| crystal | theory | remark | result |
|---|---|---|---|
| GaSiSeS glass (atomic ratio Ga:Si:Se:S = 12:31:42:15) | ML-HSE06 | a learned potential made the glass | estimated Eg excluding tail states 2.67 eV |
| amorphous La38Si34Zr28 oxide | ML-r2SCAN | a learned potential made the glass | static dielectric constant ε0 16.7 |